Rb2Li2NpSe4 [C2/m], neutral Li vacancy, Li-rich / ML-r²SCAN / energy of formation: 3.00 eV